Surrogate-model predictions for possibly hypothetical materials (not first-principles results):

Task: estimate the ML-r2SCAN+D3 result for amorphous Ge15As27Se58 (remark: a learned potential made the glass).
Answer: form. energy -0.08 eV per atom

Q: What does an ML model of a learned potential give for glassy Ga₀.₁₁Ge₀.₄₁Te₀.₄₂S₀.₀₆?
A: The specific mass is 5.15 g/cc.

Q: What does ML-DFT (r2SCAN) give for KNa2Mg3TlF14 in Pmn21?
A: The effective mass of holes is 13.0 mₑ.

Task: estimate the ML-DFT (r2SCAN) result for MgAlBO4 in P21/m.
Answer: shear elastic modulus 113 GPa

Task: estimate the ML-r2SCAN+U result for zinc metatitanate (ZnTiO₃) in P1.
Answer: predicted VBM–CBM gap 3.20 eV

Q: What does ML-DD-RSH-CAM with spin-orbit coupling give for Ti3GeO8 in Cmmm?
A: The predicted VBM–CBM gap is 3.82 eV.

Task: estimate the ML-hybrid DFT (HSE06) result for glassy SiAlOxNy (Si:Al = 63:37, O:N = 87:13) (remark: a learned potential made the glass).
Answer: predicted band gap including tail states 4.94 eV

Task: estimate the ML-DFT (r2SCAN) result for Bi₄CdO₈ in P1̄.
Answer: electronic contribution to the dielectric constant from r2SCAN 6.35

Q: What does ML-HSE06 + spin-orbit coupling give for the In₀.₈₁₂₅Al₀.₁₈₇₅As₀.₄₃₇₅P₀.₅₆₂₅/In₀.₃₁₂₅Al₀.₆₈₇₅As heterojunction, (001) orientation, at the in-plane lattice constant of GaAs (remark: this method failed a lab check)?
A: The valence-band offset (In₀.₈₁₂₅Al₀.₁₈₇₅As₀.₄₃₇₅P₀.₅₆₂₅ minus In₀.₃₁₂₅Al₀.₆₈₇₅As) is 0.07 eV.

Task: estimate the ML-r2SCAN+rVV10 result for CuZn(110) on Ta2Si(112) (CuAl2 structure) (remark: this method failed a lab check).
Answer: interface separation energy 3.34 J/m^2

Q: What does ML-r2SCAN+rVV10 give for Pd (111) on a wurtzite-structured GaN (112̄0) substrate (remark: this method failed a lab check)?
A: The interface separation energy is 2.25 J/m^2.

Task: estimate the ML-DFT (r2SCAN) result for BaRh₂Ru in R3̄m.
Answer: bulk modulus B0 108 GPa